Machine-learning estimates for known or invented materials.

| formula | space group | theory | mean electron mass [m_e] |
|---|---|---|---|
| Ca2ZrGeO6 | Fm-3m | ML-r²SCAN | 1.07 |
| RbTeOF3 | P4_2/n | ML-r²SCAN | 1.76 |
| Cs3NdAs2S8 | C2/c | ML-r²SCAN+rVV10 | 0.91 |
| Li15SbTe7Br46 | R-3 | ML-r²SCAN+rVV10 | 2.65 |
| C14H13N5O2S | P-1 | ML-r²SCAN+rVV10 | 7.3 |
| P10H9BrN4O | P-1 | ML-r²SCAN+rVV10 | 3.4 |
| Rb7Hg4TlTe4 | P-43m | ML-r²SCAN | 0.75 |
| Ag2ZnSiSe2S2 | C2 | ML-r²SCAN | 0.199 |
| Ba3LuB9O18 | P6_3/m | ML-r²SCAN | 0.57 |
| Sr3Bi2S7 | C2/m | ML-r²SCAN+rVV10 | 0.76 |
| Sr2LaCoF6 | Cc | ML-r²SCAN+U | 16.3 |
| BaPd(SeO3)2 | C2/c | ML-r²SCAN | 3.9 |
| GeSnI4 | C2/c | ML-r²SCAN+U | 0.50 |
| Cs2RbGa3Cl12 | R-3m | ML-r²SCAN | 0.56 |
| TlPbGaF6 | P312 | ML-r²SCAN | 0.95 |
| Y3Sc4Al6Tl2SbO24 | P-1 | ML-r²SCAN | 1.65 |